Machine-learning estimates for known or invented materials (not calculations)

ML-r2SCAN+rVV10 with HSE06 band edges run on KTbS₂(10-14) with a Pb(111) overlayer, lattice match 3 (remark: this method failed a lab check; 4f levels left out) finished: barrier height ΦBp = 2.25 eV
ML-r2SCAN+rVV10 with HSE06 band edges run on Im-3m Nb(110) on Pnma TlAgTe(001) (remark: this method failed a lab check) finished: barrier height ΦBp = 0.48 eV
ML-r2SCAN+rVV10 with HSE06 band edges run on LaVO₄(010) with a MgAu(110) overlayer (remark: this method failed a lab check) finished: barrier height ΦBp = 4.50 eV
ML-r2SCAN+rVV10 with HSE06 band edges run on Bi₂MgO₆(110) with a Ti₅Te₄(100) overlayer (remark: this method failed a lab check) finished: barrier height ΦBp = 2.01 eV
ML-r2SCAN+rVV10 with HSE06 band edges run on Pnma PtSi(100) on P21/c HfO2(10-1) (remark: this method failed a lab check) finished: barrier height ΦBp = 3.76 eV
ML-r2SCAN+rVV10 with HSE06 band edges run on Cu₃VSe₄(110) with a TiSi₂(010) (Cmcm) overlayer (remark: this method failed a lab check) finished: barrier height ΦBp = 1.03 eV
ML-r2SCAN+rVV10 with HSE06 band edges run on ScAl₃N₄(010) [wurtzite (11-20)] with a Fe(110) overlayer (remark: this method failed a lab check) finished: barrier height ΦBp = 2.91 eV
ML-r2SCAN+rVV10 with HSE06 band edges run on AlSb(110) with a Ta(100) overlayer (remark: this method failed a lab check) finished: barrier height ΦBp = 0.59 eV
ML-r2SCAN+rVV10 with HSE06 band edges run on GdTaO₄(001) with a Sc₅Ge₃(10-10) overlayer (remark: this method failed a lab check; 4f levels left out) finished: barrier height ΦBp = 4.62 eV
ML-r2SCAN+rVV10 with HSE06 band edges run on Cu₂CdSiTe₄(001) with a Be(0001) overlayer (remark: this method failed a lab check) finished: barrier height ΦBp = 0.29 eV
ML-r2SCAN+rVV10 with HSE06 band edges run on tetragonal BaTiO₃(100) with a ScGe₂(010) overlayer (remark: this method failed a lab check) finished: barrier height ΦBp = 3.14 eV
ML-r2SCAN+rVV10 with HSE06 band edges run on CaGa₂As₂(10-14) with a Cr₂AlC(0001) overlayer, lattice match 2 (remark: this method failed a lab check) finished: barrier height ΦBp = -0.24 eV
ML-r2SCAN+rVV10 with HSE06 band edges run on Fm-3m TiN(100) on F-43m InP(110) (remark: this method failed a lab check) finished: barrier height ΦBp = 1.02 eV
ML-r2SCAN+rVV10 with HSE06 band edges run on XeF₂(101) with a rhombohedral Nd(01-15) overlayer (remark: this method failed a lab check; 4f levels left out) finished: barrier height ΦBp = 3.04 eV
ML-r2SCAN+rVV10 with HSE06 band edges run on CaS(100) with a SrMg(111) overlayer (remark: this method failed a lab check) finished: barrier height ΦBp = 3.03 eV
ML-r2SCAN+rVV10 with HSE06 band edges run on cubic ZrO₂(111) with a Zr₂InN(10-10) overlayer (remark: this method failed a lab check) finished: barrier height ΦBp = 4.29 eV